Ag(111) (Fm-3m)/BeAl2O4(010) (Pnma) interface by ML-r2SCAN+rVV10 (remark: this method failed a lab check) => work of interfacial separation 0.77 J/m^2
amorphous Co66Hf34 oxide by ML-r2SCAN with HSE06's shift (remark: a learned potential made the glass; this method failed a lab check) => estimated Tauc-plot optical bandgap 3.99 eV